Rough figures, taken from calculations and perturbed at random

ferroelectric orthorhombic hafnia, Sr–H defect pair (Sr_{Hf}–Hᵢ) by approximate HSE06 → pairing energy (positive means attraction) for neutral pair from neutral constituents 4.2 eV
rhombohedral LaAlO3 (space group R-3c), Mg on Al's site next to Sr on La's site by approximate HSE06 → pairing energy (positive means attraction) for Mg_{Al}× + Sr_{La}× -> (Mg_{Al}–Sr_{La})× 0.63 eV
IGZO (InGaZnO₄) (space group No. 10), vacancy–H defect pair (Vac_{Zn}–Hᵢ), alloy with ordered site occupancy by approximate HSE06 (remark: the host may rearrange around v_Zn(0)) → pairing energy (positive means attraction) for neutral pair from neutral constituents 3.71 eV
tetragonal STO, Na–Na defect pair (Na_{Sr}–Na_{Sr}) by approximate HSE06 (remark: sensitive to the host's soft mode; the perfect host can distort, which the reference lacks; the host may rearrange around Na_Sr–Na_Sr(0)) → pairing energy (positive means attraction) for neutral pair from neutral constituents 0.46 eV
β-gallium(III) oxide (space group No. 12), Ge–N defect pair (Ge_{Ga}–N_{O}) by approximate HSE06 → pairing energy (positive means attraction) for Ge_{Ga}• + N_{O}′ -> (Ge_{Ga}–N_{O})× 1.17 eV
4H-silicon carbide, Be–Ga defect pair (Be_{Si}–Ga_{Si}) by approximate HSE06 → pairing energy (positive means attraction) for Be_{Si}× + Ga_{Si}′ -> (Be_{Si}–Ga_{Si})′ 0.3 eV
cubic scandia, Al–vacancy defect pair (Al_{Sc}–Vac_{Sc}) by approximate HSE06 (remark: the host may rearrange around Al_Sc–v_Sc(+1); the host may rearrange around v_Sc(+1)) → pairing energy (positive means attraction) for Al_{Sc}× + Vac_{Sc}• -> (Al_{Sc}–Vac_{Sc})• 0.71 eV
gallium antimonide (GaSb), gallium–antimony divacancy (Vac_{Ga}–Vac_{Sb}) by approximate HSE06 (remark: v_Sb(-1) can rearrange into a lower defect; v_Sb can rearrange into a lower defect) → pairing energy (positive means attraction) for EF at the CBM 0.99 eV
silicon (Si), C–P defect pair (C_{Si}–P_{Si}) by approximate HSE06 → pairing energy (positive means attraction) for EF at the CBM -0.11 eV
CuAu-type GaInAs₂, Be–vacancy defect pair (Be_{Ga}–Vac_{In}), alloy with ordered site occupancy by approximate HSE06 (remark: Be_Ga–v_In(0) can rearrange into a lower defect; the host may rearrange around Be_Ga–v_In(0); Be_Ga–v_In can rearrange into a lower defect; v_In can rearrange into a lower defect) → pairing energy (positive means attraction) for EF at midgap 0.3 eV
HZO (HfZrO₄) (space group No. 7), W–vacancy defect pair (W_{Hf}–Vac_{O}), alloy with ordered site occupancy by approximate HSE06 → pairing energy (positive means attraction) for W_{Hf}× + Vac_{O}× -> (W_{Hf}–Vac_{O})× 1.09 eV
beta-silicon nitride (space group No. 176), Si–H defect pair (Si_{N}–Hᵢ) by approximate HSE06 → pairing energy (positive means attraction) for Si_{N}• + Hᵢ• -> (Si_{N}–Hᵢ)•• -0.99 eV
h-BN (space group P63/mmc), C on N's site next to a vacancy of B by approximate HSE06 (remark: C_N–v_B(+2) can rearrange into a lower defect; C_N–v_B can rearrange into a lower defect; v_B can rearrange into a lower defect) → pairing energy (positive means attraction) for C_{N}• + Vac_{B}× + h⁺ -> (C_{N}–Vac_{B})•• 7.78 eV
zinc blende SiGe, vacancy–F defect pair (Vac_{Si}–Fᵢ), alloy with ordered site occupancy by approximate HSE06 (remark: v_Si–F_i(+1) can rearrange into a lower defect; F_i(+1) can rearrange into a lower defect; F_i can rearrange into a lower defect) → pairing energy (positive means attraction) for Vac_{Si}× + Fᵢ• -> (Vac_{Si}–Fᵢ)• 1.92 eV
alpha-aluminum oxide (space group No. 167), C–Zn defect pair (C_{O}–Zn_{Al}) by approximate HSE06 → pairing energy (positive means attraction) for neutral pair from neutral constituents 3.2 eV
MgO (space group Fm-3m), B on Mg's site next to Ti on Mg's site by approximate HSE06 (remark: B_Mg–Ti_Mg(-2) has rearranged away from the named sites; the host may rearrange around B_Mg–Ti_Mg(-2); some electrons of B_Mg–Ti_Mg(-2) may be the host's own; B_Mg–Ti_Mg can rearrange into a lower defect; some electrons of B_Mg(-2) may be the host's own) → pairing energy (positive means attraction) for B_{Mg}′′ + Ti_{Mg}× -> (B_{Mg}–Ti_{Mg})′′ 1.31 eV